Estimated by a model fitted to DFT

lead (111) bonded to sodium tantalate (001)
functional: estimated r2SCAN+rVV10
remark: this method failed a lab check: a work of adhesion's change between two substrates
work of separation: 0.37 J/m²

I4/mcm Pt3Ge(112) on R-3m Sb(0001)
functional: estimated r2SCAN+rVV10
work of separation: 1.59 J/m²

film of orthorhombic BaPd (010) on tetragonal tin (110)
functional: estimated r2SCAN+rVV10
work of separation: 1.44 J/m²

P6/mmm LaCu2(0001) on Cmce Ga(111)
functional: estimated r2SCAN+rVV10
work of separation: 2.49 J/m²

P63/m LaBr3(10-10) on P63/mmc MoTe2(0001)
functional: estimated r2SCAN+rVV10
work of separation: 0.2 J/m²

film of monoclinic Pt₃Si (10-1) on tetragonal barium titanate (110)
functional: estimated r2SCAN+rVV10
remark: this method failed a lab check: work of separation
work of separation: 1.49 J/m²

film of trigonal dititanium oxide (10-10) on trigonal SrMg₂Sb₂ (10-11)
functional: estimated r2SCAN+rVV10
remark: this method failed a lab check: work of separation
work of separation: 1.73 J/m²

film of B2 VTc (100) on tetragonal indium bismuthide (001)
functional: estimated r2SCAN+rVV10
work of separation: 2.74 J/m²

film of rock-salt erbium arsenide (100) on orthorhombic strontium stannate (101)
functional: estimated r2SCAN+rVV10
remark: this method failed a lab check: work of separation
work of separation: 2.18 J/m²

film of hexagonal Nb₄AlC₃ (0001) on cubic lanthanum dihydride (111)
functional: estimated r2SCAN+rVV10
work of separation: 2.21 J/m²

P63/mmc CuAlO2(10-10) on Pnma GeS(100)
functional: estimated r2SCAN+rVV10
work of separation: 0.41 J/m²

film of tetragonal copper dialuminide (101) on L12 NbRh₃ (100)
functional: estimated r2SCAN+rVV10
work of separation: 4.62 J/m²

film of α-MoB (001) on tetragonal iron trigallide (101)
functional: estimated r2SCAN+rVV10
remark: this method failed a lab check: work of separation
work of separation: 3.2 J/m²

film of pyrite-type ruthenium diselenide (100) on tetragonal germanium dioxide (110)
functional: estimated r2SCAN+rVV10
work of separation: 0.92 J/m²

film of hexagonal niobium nitride (10-11) on rhombohedral molybdenum diboride (10-14)
functional: estimated r2SCAN+rVV10
work of separation: 4.29 J/m²

film of D03 LaMg₃ (111) on hexagonal titanium diboride (0001)
functional: estimated r2SCAN+rVV10
work of separation: 4.05 J/m²